Q: What does ML-DFT (r2SCAN) give for Ca2SnO2Se2 [I4/mmm, tetragonal] (at 300 K)?
A: The frequency below which phonons contribute 50% of κL is 71.0 cm-1.